## 2L-Ni<sub>2</sub>SbSe<sub>2</sub>
ML-r²SCAN+rVV10 results
remark: this method failed a lab check
work of adhesion (W<sub>ad</sub>): 0.49 J/m2

## Ba₃ZnB₅O₁₀(PO₄) (space group Pmn2₁)
ML-HSE06 results
estimated VBM–CBM gap: 6.6 eV

## epsilon-Au<sub>3</sub>In
ML-r2SCAN results
remark: without LO-TO splitting
highest phonon wavenumber at q = 0 (without LO–TO splitting): 142 cm⁻¹

## amorphous aluminum calcium phosphorus oxide (Ca/(Al+Ca+P) = 0.22, P/(Al+Ca+P) = 0.14)
ML-r²SCAN+rVV10 results
remark: a learned potential made the glass
density (d): 2.9 g/cm³

## 1L-SnS in contact with Ga(010)
ML-r²SCAN+rVV10 with HSE06 band edges results
remark: this method failed a lab check
barrier height Φ<sub>Bn</sub>: 0.9 eV

## orthorhombic La<sub>2</sub>Cu<sub>3</sub> (space group #63)
ML-r2SCAN results
estimated VBM–CBM gap: 0.0 eV

## monoclinic RbCsEr<sub>4</sub>Ta<sub>2</sub>W<sub>4</sub>O<sub>24</sub> (space group #3)
ML-PBE0 results
ΔE<sub>f</sub>: -2.9 eV atom⁻¹

## Ti–Ni–Cu–P metallic glass (30 at.% Ti, 19 at.% Ni, 19 at.% Cu and 32 at.% P)
ML-r2SCAN results
remark: a learned potential made the glass
E<sub>form</sub>: -0.7 eV atom⁻¹

## GdSi on top of ZnSe(110)
ML-r2SCAN results
energy per unit interface area: -1.1 J/m2

## monoclinic Tl<sub>2</sub>PuTe<sub>3</sub> (space group #12)
ML-r²SCAN+rVV10 results
estimated VBM–CBM gap: 0.0 eV

## Bi(0001) on BaWO4(101) (scheelite structure)
ML-r²SCAN+rVV10 with HSE06 band edges results
barrier height Φ<sub>Bn</sub>: 3.3 eV

## AgMg(110) on V-ended VB2(0001) (aluminium diboride structure)
ML-r²SCAN+rVV10 results
remark: this method failed a lab check
separation work: 3.2 J/m2

## bilayer PbP2Te4
ML-r²SCAN+rVV10 results
remark: this method failed a lab check
work of adhesion (W<sub>ad</sub>): 0.33 J/m2

## monoclinic Li<sub>6</sub>BeCu<sub>3</sub>F<sub>20</sub>(13-1) slab (space group #6), from the bulk band edges
ML-r2SCAN results
E<sub>vac</sub> − E<sub>VBM</sub>: 8.9 eV

## hexagonal LaCoNiPb (space group #174)
ML-r2SCAN results
bulk modulus B<sub>0</sub>: 76 GPa

## Pnma Sb<sub>2</sub>S<sub>3</sub>(100) covered by P6<sub>3</sub>/mmc Hf<sub>2</sub>S(0001)
ML-r²SCAN+rVV10 with HSE06 band edges results
remark: this method failed a lab check
barrier height Φ<sub>Bn</sub>: 0.8 eV

## Sc<sub>3</sub>Nb/a-HfSiO<sub>4</sub>, interfacial oxygen 4.5 nm⁻²
ML-r2SCAN results
remark: a learned potential made the glass
work of separation W<sub>sep</sub> without relaxation: 2.9 J/m2

## amorphous tellurium silicon oxide (Te<sub>0.65</sub>Si<sub>0.35</sub>O<sub>2</sub>)
ML-r²SCAN+rVV10 results
remark: a learned potential made the glass
density (d): 4.6 g/cm³

## Au(001) on TiO2-ended SrTiO3(001) (cubic perovskite structure)
ML-r²SCAN+rVV10 results
remark: this method failed a lab check
separation work: 0.9 J/m2

## a-SiO<sub>2</sub>/(B,Pb)O<sub>x</sub>/a-HfO<sub>2</sub> (B:Pb = 75:25 in the interlayer)
ML-r2SCAN results
remark: a learned potential made the glass; this method failed a lab check; the HfO2 is largely crystalline
ΔV<sub>th</sub>: -0.51 V

## tetragonal Hf<sub>2</sub>Se(105) slab (space group #139)
ML-r2SCAN results
surface formation energy: 1.3 J/m2

## In<sub>0.5</sub>Ga<sub>0.5</sub>As<sub>0.5</sub>P<sub>0.5</sub>/In<sub>x</sub>Ga<sub>1−x</sub>P (x = 0.625) heterojunction, (110) orientation, at the in-plane lattice constant of InP
ML-HSE06 with spin–orbit coupling results
remark: this method failed a lab check
barrier height for electrons going from In<sub>0.5</sub>Ga<sub>0.5</sub>As<sub>0.5</sub>P<sub>0.5</sub> to In<sub>0.625</sub>Ga<sub>0.375</sub>P: 0.1 eV

## In(101)/YPO<sub>4</sub>(100) (zircon structure) interface
ML-r²SCAN+rVV10 with HSE06 band edges results
barrier height Φ<sub>Bn</sub>: 3.2 eV

## trigonal Sc<sub>2</sub>MgB<sub>3</sub> (space group #164)
ML-PBEsol with spin–orbit coupling results
intrinsic resistivity at 300 K: 19 μΩ·cm